Machine-learning estimates, not calculations

With ML-HSE06, we obtain for Li on Zn's site next to interstitial Cr in zinc-blende ZnS (remark: shallow levels aren't counted) a thermodynamic 0/-1 level above the valence band of 2.78 eV.
Calculations on a Co_i interstitial next to a Na_i interstitial in silicon with ML-predicted HSE06 yield a complex binding energy with E_F at the conduction band's bottom of 0.23 eV.
Calculations on interstitially diffusing S with charge +2 in Al2O3 [C2/m] (θ-phase) with estimated r2SCAN yield a migration energy of 0.75 eV.
With ML-HSE06, we obtain for interstitial sodium beside antimony replacing a silicon atom in α-quartz SiO2 (remark: shallow levels aren't counted) a E_C − ε(+1/0) of 4.33 eV.
Calculations on the P-on-C substitution next to the Co interstitial in cubic diamond (C) with surrogate HSE06 yield a binding energy (positive if they attract) (P_C(+1) + Co_i(0) → P_C–Co_i(+1)) of 0.05 eV.
Calculations on the N-on-O substitution as a nearest neighbour of a single Si atom replacing Zr in HfZrO4 [Pc] (an ordered alloy) with ML-estimated HSE06 yield a fixed-charge binding energy (q = +7) of 3.07 eV.
Calculations on Ru atom at an interstitial site with charge +1 in In2O3 (bixbyite) with surrogate r2SCAN yield a migration energy of 1.29 eV.
With ML-HSE06, we obtain for the Ti_Hf substitutional defect next to the Cu interstitial in monoclinic HfO2 (remark: shallow levels aren't counted) a 0/-1 thermodynamic level (from VBM) of 4.95 eV.
Calculations on the Be interstitial next to Sr substituting for Zr in monoclinic ZrO2 [P21/c] with surrogate HSE06 yield a E_B (neutral) of 7.14 eV.
With estimated HSE06, we obtain for the 1NN complex of F at an interstitial site with Ag on the B sublattice in h-BN (remark: shallow levels aren't counted) a transition level above valence band (0/-1) of 1.48 eV.
With surrogate HSE06, we obtain for W at a Mo site paired with Y replacing a Mo atom in 2H-MoS2 [P63/mmc] (remark: shallow levels aren't counted) a E_C − ε(-1/-2) of 0.78 eV.
With ML-estimated r2SCAN, we obtain for Co in interstitial configuration carrying total charge +3 in GaP [F-43m] (zinc-blende) a rate-limiting migration barrier of 1.23 eV.
Calculations on the Ca_In-V_Ga pair in crystalline InGaZnO4, with Ga and Zn ordered in rows with surrogate HSE06 (remark: shallow levels aren't counted) yield a -3/-4 charge-state transition energy above the VBM of 2.14 eV.
Calculations on Na in place of one Cd atom next to a Ni_i interstitial in zinc-blende CdTe with ML-estimated HSE06 yield a binding energy (Fermi level at the valence band's top) of 0.83 eV.
Calculations on a complex of a single Fe atom replacing Ce and the Re_Ce substitutional defect at nearest-neighbour separation in ceria (CeO2) [Fm-3m] with ML-estimated HSE06 (remark: shallow levels aren't counted) yield a transition level above valence band (0/-1) of 2.92 eV.
With ML-estimated HSE06, we obtain for an extra H atom between lattice sites next to substitutional Zn on the La site in hexagonal La2O3 a fixed-charge binding energy for Zn_La(0) + H_i(+1) → Zn_La–H_i(+1) of 0.68 eV.